Predictions of a model fitted to DFT for possibly hypothetical materials (not calculations).

Calculations on MgPt<sub>5</sub>Ti in P4/mmm, tetragonal with ML-r²SCAN yield an interband ε2 (2 eV) of 37.1.